These calculated values have been blurred a little, so none is exact

Calculations on a lanthanum dopant on a zirconium site adjacent to an yttrium dopant on a zirconium site in monoclinic zirconium dioxide with approximate HSE06 yield an E_bind (energy released on pairing) for Fermi level at the conduction band minimum of -0.34 eV.